Machine-learning estimates, not calculations

compound & functional & remark & work of separation [J/m²] \\
\hline
hexagonal TiB2 (0001) on top of orthorhombic Ti3B4 (001) & surrogate r2SCAN+rVV10 & - & 4.65 \\
cubic ZrRh3 (110) on top of Nowotny–Juza LiZnN (110) & surrogate r2SCAN+rVV10 & this method failed a lab check: work of separation & 2.5 \\
tetragonal RuIn3 (101) on top of cubic CaO (100) & surrogate r2SCAN+rVV10 & - & 0.72 \\
cubic Sc3InN (100) on top of tetragonal BAsO4 (100) & surrogate r2SCAN+rVV10 & this method failed a lab check: work of separation & 3.53 \\
La (111)/HfGeO4 (001) stack & surrogate r2SCAN+rVV10 & this method failed a lab check: a work of adhesion's change between two substrates & 2.97 \\
orthorhombic ScAlN2 (110) [wurtzite (10-10)] on top of monoclinic ZnV2O6 (001) & surrogate r2SCAN+rVV10 & - & 1.7 \\
ε-GaSe (0001) on top of rhombohedral Al4C3 (0001) & surrogate r2SCAN+rVV10 & - & 0.32 \\
orthorhombic Rb2S3 (010) on top of cubic SrN2O6 (100) & surrogate r2SCAN+rVV10 & - & 0.5 \\